## amorphous La₂O₃-Al₂O₃ (molar ratio 71:29)
ML-r²SCAN results
remark: a learned potential made the glass
zero-frequency dielectric constant: 21.5

## amorphous Al₀.₇₃Ta₀.₁₄B₀.₁₃O₁.₁₅N₀.₃₃
ML-r²SCAN results
remark: a learned potential made the glass
zero-frequency dielectric constant: 9.9

## amorphous Ti₀.₇₃La₀.₂₇O₀.₄₈N₀.₉₃
ML-r²SCAN results
remark: a learned potential made the glass
zero-frequency dielectric constant: 32.4

## amorphous Si59Al32Ba9 oxynitride with 22% N
ML-r²SCAN results
remark: a learned potential made the glass
zero-frequency dielectric constant: 7.27